compound, theory, remark, result
titanium(0001)–monolayer zirconium nitride chloride interface, ML-r²SCAN+rVV10, -, unrelaxed work of separation 1.6 J/m²
potassium bromide (100) deposited on aluminum nitride (10-10), ML-r²SCAN+rVV10, this method failed a lab check, work of separation 0.6 J/m²